Estimated by a model fitted to DFT

1. orthorhombic VB(111)/tetragonal RuIn<sub>3</sub>(101) interface: ML-predicted r²SCAN+rVV10 (remark: this method failed a lab check: work of separation) work of separation 2.77 J/m²
2. orthorhombic PdS<sub>2</sub>(001)/trigonal Sm<sub>2</sub>O<sub>2</sub>S(01-11) interface: ML-predicted r²SCAN+rVV10 work of separation 0.51 J/m²
3. tetragonal Nb<sub>5</sub>Si<sub>3</sub>(110)/cubic ScNiSb(110) interface: ML-predicted r²SCAN+rVV10 (remark: this method failed a lab check: work of separation) work of separation 2.76 J/m²
4. hexagonal WN(10-10)/cubic TiIr<sub>3</sub>(111) interface: ML-predicted r²SCAN+rVV10 work of separation 2.31 J/m²
5. tetragonal Hf<sub>3</sub>Si<sub>2</sub>(100)/monoclinic Cu<sub>6</sub>Sn<sub>5</sub>(001) interface: ML-predicted r²SCAN+rVV10 work of separation 3.25 J/m²
6. rhombohedral Bi<sub>2</sub>Te<sub>2</sub>Se(0001)/hexagonal BaAgSb(0001) interface: ML-predicted r²SCAN+rVV10 work of separation 0.46 J/m²
7. hexagonal TiB<sub>2</sub>(0001)/trigonal Mg<sub>3</sub>Sb<sub>2</sub>(0001) interface: ML-predicted r²SCAN+rVV10 (remark: this method failed a lab check: work of separation) work of separation 2.83 J/m²
8. tetragonal ZnSiAs<sub>2</sub>(110)/cubic CdF<sub>2</sub>(110) interface: ML-predicted r²SCAN+rVV10 work of separation 1.44 J/m²
9. Pm-3m YbHg(111) on R-3c NdAlO3(0001): ML-predicted r²SCAN+rVV10 (remark: this method failed a lab check: work of separation) work of separation 1.55 J/m²
10. Cu(111) bonded to Al-terminated V<sub>2</sub>AlC(0001): ML-predicted r²SCAN+rVV10 (remark: this method has passed no lab check, and failed one on pairs that react) work of separation 3.46 J/m²
11. cubic KMgF<sub>3</sub>(110)/trigonal Mg<sub>3</sub>Sb<sub>2</sub>(0001) interface: ML-predicted r²SCAN+rVV10 work of separation 0.81 J/m²
12. tetragonal WSi<sub>2</sub>(101)/rhombohedral KNdTe<sub>2</sub>(10-11) interface: ML-predicted r²SCAN+rVV10 (remark: this method failed a lab check: work of separation) work of separation 0.76 J/m²